Within ML-r2SCAN+rVV10, Tl(0001) on LiYF4(101) (scheelite structure) is found to have an equilibrium interfacial distance d$_0$ of 2.5 Å.

Ga(010) on TeO2(100) (paratellurite structure) was studied in ML-r2SCAN+rVV10, where its equilibrium interfacial distance d$_0$ equals 1.7 Å.

Within ML-r2SCAN+rVV10, Ca(111) on top of rock salt-type NbN(001) is found to have an equilibrium interfacial distance d$_0$ of 2.3 Å.

Within ML-r2SCAN+rVV10, CuPd(110) on top of HfO$_2$(100) (polar orthorhombic hafnia type) is found to have an equilibrium interfacial distance d$_0$ of 1.8 Å.

Within ML-r2SCAN+rVV10, Cu(001) on BaO(110) (rock salt structure) is found to have an equilibrium interfacial distance d$_0$ of 2.3 Å.

Within ML-r2SCAN+rVV10, Ru(0001) on Zr-ended Zr2SnC(0001) (211 MAX structure) is found to have an equilibrium interfacial distance d$_0$ of 2.4 Å.

Within ML-r2SCAN+rVV10, Pt(001) on top of CrB-type TaB(111) is found to have an equilibrium interfacial distance d$_0$ of 1.7 Å.

Within ML-r2SCAN+rVV10, Mo(110) on top of wurtzite-type ZnO(10$\bar{1}$0) is found to have an equilibrium interfacial distance d$_0$ of 1.8 Å.

Ni(001) on Pt2Si(100) (ThH2 structure) was studied in ML-r2SCAN+rVV10, where its equilibrium interfacial distance d$_0$ equals 1.9 Å.

Tl(0001) on Na2O(111) (antifluorite structure) was studied in ML-r2SCAN+rVV10, where its equilibrium interfacial distance d$_0$ equals 2.8 Å.

Ta(110) on top of fluorite-type PbF$_2$(111) was studied in ML-r2SCAN+rVV10, where its equilibrium interfacial distance d$_0$ equals 1.7 Å.

Al(111) on ZnGa2O4(001) (spinel structure) was studied in ML-r2SCAN+rVV10, where its equilibrium interfacial distance d$_0$ equals 1.6 Å.